Machine-learning estimates, not calculations

monoclinic Ga2O3, F substituting for O next to a Na_Ga substitution by estimated HSE06 → binding energy (positive if they attract) (F_O(+1) + Na_Ga(-2) → F_O–Na_Ga(-1)) 1.59 eV
α-alumina in R-3c, complex formed by a vanadium interstitial and substitutional Si on the Al site by surrogate HSE06 hybrid DFT → binding energy (positive if they attract) (Fermi level at the valence band's top) -1.01 eV
wurtzite AlN in P63mc, S on the N sublattice immediately neighbouring one I atom in place of a host N atom by ML-HSE06 → binding energy associated with I_N(0) + S_N(+1) → I_N–S_N(+1) 0.12 eV
β-Si3N4, Li_Si-Mg_Si complex by ML-predicted HSE06 → pair binding energy (Li_Si(-3) + Mg_Si(-2) → Li_Si–Mg_Si(-5)) -2.65 eV
monoclinic HfO2, nearest-neighbour pair of the O interstitial and substitutional Te on the O site by ML-predicted HSE06 → binding energy (positive if they attract) (Te_O(+4) + O_i(0) → Te_O–O_i(+4)) 3.34 eV
α-quartz SiO2, Sc on Si's site next to interstitial Cu by ML-estimated HSE06 → binding energy (positive if they attract) (Sc_Si(-1) + Cu_i(-1) → Sc_Si–Cu_i(-2)) -0.11 eV
diamond cubic Si in Fd-3m, Cr_i-N_i pair by ML-HSE06 → binding energy at E_F = the conduction band's bottom 1.89 eV
monoclinic ZrO2, Sc in place of one Zr atom beside substitutional Fe on the Zr sublattice by estimated HSE06 → energy released by the reaction Fe_Zr(-2) + Sc_Zr(-1) → Fe_Zr–Sc_Zr(-3) -0.3 eV